Approximate values from a learned model for real and hypothetical materials

At the ML-r2SCAN+rVV10 level, SrAg3Se3 (P63/m) shows an interband ε2 (1 eV) of 5.8.